| compound | space group | case | theory | remark | result |
|---|---|---|---|---|---|
| In₀.₃₁₂₅Ga₀.₆₈₇₅As₀.₅₆₂₅Sb₀.₄₃₇₅/GaSb₀.₁₂₅As₀.₈₇₅, strained to GaAs (110) | - | - | ML-HSE06+SOC | this method failed a lab check | conduction band lineup (GaAs₀.₈₇₅Sb₀.₁₂₅ measured from In₀.₃₁₂₅Ga₀.₆₈₇₅As₀.₅₆₂₅Sb₀.₄₃₇₅) 0.17 eV |
| magnesium pyrovanadate | C2/m | (110) surface | ML-r2SCAN+U | - | E_vac − E_VBM 7.94 eV |
| glassy Ge₅₄Te₅Se₄₁ (at.%) | - | - | ML-r2SCAN | a learned potential made the glass | static k value 22.6 |
| amorphous Sr56Ca44 oxide | - | - | ML-r2SCAN+rVV10 | a learned potential made the glass | mass density 3.77 g/cm^3 |
| glassy Si₀.₈₅Al₀.₁₅O₀.₉₆₂N₀.₆₄₂ | - | - | an ML model of a learned potential | - | mass density 2.68 g/cm^3 |
| Rh₄Sn₅ | Fmmm | (101) surface | ML-r2SCAN | - | surface energy 1.08 J m-2 |
| film of hexagonal MoTe₂ (0001) on orthorhombic RbO (011), fit 3 | - | - | ML-r2SCAN+rVV10 with HSE06 band edges | - | valence band lineup (MoTe₂ measured from RbO) -0.10 eV |
| film of orthorhombic Y₃GaO₆ (110) on tetragonal SrS₂ (001) | - | - | ML-r2SCAN+rVV10 with HSE06 band edges | - | valence band lineup (Y₃GaO₆ measured from SrS₂) -1.72 eV |
| glassy In₄₆Te₁₀Se₃₀S₁₄ (at.%) | - | - | ML-r2SCAN | a learned potential made the glass | static k value 19.2 |
| Br₂NpO₂ | I4/mmm | native O interstitial | ML-HSE06 | further charges may be stable | (+1/0) level relative to the valence band maximum 0.54 eV |
| CoO₁₃Po₆ | R3̄ | - | ML-r2SCAN+U | - | m_e* 1.37 m0 |
| hafnium dioxide | P2₁/c | La incorporated on the Hf sublattice | ML-HSE06 | further charges may be stable | (+1/0) level relative to the valence band maximum 0.39 eV |
| K₅S₄Sc₅Te₆ | Fmm2 | native Te interstitial | ML-HSE06 | further charges may be stable | (+1/0) level relative to the valence band maximum 0.16 eV |
| Ni (111) in contact with VB (111) (CrB structure) | - | - | ML-r2SCAN+rVV10 | this method failed a lab check | work of separation W_sep 4.89 J m-2 |
| SrWO4 | P-1 | neutral O vacancy, O-rich | ML-r2SCAN | - | formation energy 5.25 eV |
| Li2MnP2O7 | P21/c | - | ML-r2SCAN+U | - | predicted bandgap energy 4.69 eV |
| glassy Zr₀.₃₆Nb₀.₃₃Si₀.₃₁O₁.₄₄₃N₀.₄₈₁ | - | - | ML-r2SCAN with HSE06's shift | a learned potential made the glass; this method failed a lab check | predicted optical band gap (Tauc) 3.49 eV |
| TlInO2 | R-3m | Er on In's site | an ML model of the study of a defect (r2SCAN, against HSE06's band edges) | further charges may be stable | defect formation energy E_f (E_F at midgap, most favorable chemical potentials) 0.49 eV |
| 3C-Ag (111)/yellow TlI (001) | - | - | ML-r2SCAN+rVV10 with HSE06 band edges | this method failed a lab check | n-SBH 0.60 eV |
| ReB₂ contact on Ge (110) | - | - | ML-r2SCAN with HSE06 band edges | this method failed a lab check | n-SBH 0.42 eV |
| As₃ScY₂ | P3̄m1 | - | ML-r2SCAN | - | bulk modulus B_0 84 GPa |
| Ge/Ga₀.₅₆₂₅In₀.₄₃₇₅P, strained to Si₀.₃₇₅Ge₀.₆₂₅ (001) | - | - | ML-HSE06+SOC | this method failed a lab check | valence band lineup (Ge measured from In₀.₄₃₇₅Ga₀.₅₆₂₅P) 1.01 eV |
| Ni₃O₄Zn | Pm3̄m | Cl incorporated on the O sublattice | ML-HSE06 | further charges may be stable | (+1/0) level relative to the valence band maximum 3.35 eV |
| glassy (Nb₂O₅)₀.₅₁₅(ZrO₂)₀.₄₈₅ | - | - | ML-r2SCAN with HSE06's shift | a learned potential made the glass; this method failed a lab check | predicted optical band gap (Tauc) 4.24 eV |